| Compound | Space group | Theory | K_0 [GPa] |
|---|---|---|---|
| tetragonal KRb4Zn2As10P3 | P4_12_12 | ML-r2SCAN+rVV10 | 24 |